| Compound | Method | Remark | Work of separation W$_{sep}$ [J/m^2] |
|---|---|---|---|
| Pt(001) on LaAlO3(10−10) (rhombohedral perovskite structure) | ML-r2SCAN+rVV10 | this method failed a lab check | 1.3 |
| Mg(0001) bonded to N-terminated MoN(11$\bar{2}$0) (δ-MoN type) | ML-r2SCAN+rVV10 | this method failed a lab check | 1.8 |
| Pb(111) bonded to LaAlO$_{3}$(11$\bar{2}$0) (rhombohedral perovskite type) | ML-r2SCAN+rVV10 | this method failed a lab check | 0.5 |
| RuAl(110) bonded to LaOCl(001) (matlockite type) | ML-r2SCAN+rVV10 | this method failed a lab check | 0.5 |
| Ni(001) bonded to ZnTiO$_{3}$(10$\bar{1}$4) (ilmenite type) | ML-r2SCAN+rVV10 | this method failed a lab check | 1.7 |
| Sn(100) on CaO(001) (rock salt structure) | ML-r2SCAN+rVV10 | this method failed a lab check | 0.6 |
| CuAu(101) on Ti-ended Ti2AlC(0001) (211 MAX structure) | ML-r2SCAN+rVV10 | this method failed a lab check | 4.2 |
| Co(0001) on CaMoO4(112) (scheelite structure) | ML-r2SCAN+rVV10 | this method failed a lab check | 0.9 |
| Rh(111) bonded to Mo$_{2}$C(101) (ζ-Fe2N type) | ML-r2SCAN+rVV10 | this method failed a lab check | 4.5 |
| Sb(0001) bonded to AlF$_{3}$(10$\bar{1}$0) (rhombohedral trifluoride type) | ML-r2SCAN+rVV10 | this method failed a lab check | 0.2 |
| Tl(0001) on BN(0001) (layered boron nitride structure) | ML-r2SCAN+rVV10 | this method failed a lab check | 0.3 |
| Ni(001) on Al-ended Ti3AlC2(0001) (312 MAX structure) | ML-r2SCAN+rVV10 | this method failed a lab check | 4.5 |
| Ru(0001) on CeO2(111) (fluorite structure) | ML-r2SCAN+rVV10 | this method failed a lab check | 2.0 |
| Al(001) bonded to N-terminated Ti$_{3}$AlN(001) (antiperovskite type) | ML-r2SCAN+rVV10 | this method failed a lab check | 2.3 |
| Co(0001) bonded to Sn-terminated Ti$_{2}$SnC(0001) (211 MAX type) | ML-r2SCAN+rVV10 | this method failed a lab check | 3.0 |
| Ni(001) bonded to TaSi$_{2}$(11$\bar{2}$1) (C40 type) | ML-r2SCAN+rVV10 | this method failed a lab check | 4.7 |
| CoAl(110) bonded to LaScO$_{3}$(010) (orthorhombic perovskite type) | ML-r2SCAN+rVV10 | this method failed a lab check | 1.4 |
| Fe(110) bonded to TiAl-terminated Ti$_{3}$AlN(111) (antiperovskite type) | ML-r2SCAN+rVV10 | this method failed a lab check | 4.9 |
| Ce(111) bonded to Ta$_{2}$C(01$\bar{1}$1) (anti-CdI2 type) | ML-r2SCAN+rVV10 | this method failed a lab check | 3.2 |
| Tl(0001) bonded to Ga$_{2}$O$_{3}$(100) (β-gallia structure) | ML-r2SCAN+rVV10 | this method failed a lab check | 0.5 |
| Cd(0001) bonded to LiF(001) (rock salt type) | ML-r2SCAN+rVV10 | this method failed a lab check | 0.3 |
| Sc(0001) bonded to SiC(110) (zinc blende structure) | ML-r2SCAN+rVV10 | this method failed a lab check | 4.0 |
| Cu$_{3}$Au(111) bonded to IrSi(011) (MnP type) | ML-r2SCAN+rVV10 | this method failed a lab check | 2.9 |
| CuZn(110) on ZrO2(001) (tetragonal zirconia structure) | ML-r2SCAN+rVV10 | this method failed a lab check | 0.8 |